Within ML-DFT (r2SCAN), Si0.83Mg0.12Sc0.05O1.26N0.4 glass (remark: a learned potential made the glass) is found to have an energy of formation of -2.43 eV per atom.

Within ML-hybrid DFT (HSE06), hydrogen at an interstitial site in Pb5Ti5O14 (P1, triclinic) (remark: further charges may be stable) is found to have an E(0/+1) - E_VBM of 1.12 eV.

Within ML-r²SCAN+rVV10, amorphous Bi66Al20Ta14 oxide (remark: a learned potential made the glass) is found to have a formation energy E_f of -2.00 eV per atom.

Within ML-hybrid DFT (HSE06), Ca3ZnAs12O32 (C2/m, monoclinic) is found to have a predicted VBM–CBM gap of 4.19 eV.

O vacancy in Sr8Te7PtO24 (C2/c) was studied in ML-hybrid DFT (HSE06) (remark: further charges may be stable), where its E(0/+1) - E_VBM equals 1.90 eV.

Within ML-r²SCAN with HSE06 band edges, zinc-site manganese in Sr2ZnN2 (I4/mmm, tetragonal) (remark: further charges may be stable) is found to have an E(0/+1) - E_VBM of 0.71 eV.

Sc5Y5Pt8Cu2Al2Sb8 (I-4, tetragonal) (temperature: 300) was studied in ML-DFT (r2SCAN), where its average LTC at 300 K excluding isotope scattering, from r2SCAN Boltzmann transport calculations equals 3.13 W/m-K.

Within an ML model of a dielectric-dependent hybrid + SOC, BaTiO3/Ba0.5Ca0.5HfO3 on K0.5Ag0.5TaO3(001) (remark: this method failed a lab check) is found to have a valence band step from the second layer to the first layer of 0.77 eV.

Within ML-r²SCAN, from the Fermi surface, Ca2CuHfSe5 (Cmc2_1, orthorhombic) is found to have a direction-averaged plasma frequency of 1.76 eV.

Ge32Te30Se22As16 glass was studied in ML-r²SCAN+D3 (remark: a learned potential made the glass), where its energy of formation equals 0.01 eV per atom.

The Al–V exchange defect in VAl3 (vanadium trialuminide) (Pm-3m, cubic) (charge: 0) was studied in ML-DFT (r2SCAN), where its formation energy of a pair of neighbouring anti-site defects equals 1.96 eV.

Within ML-DFT (r2SCAN), TeO2-MgO glass (molar ratio 74:26) (remark: a learned potential made the glass) is found to have a predicted E_gap (incl. tail states) of 2.44 eV.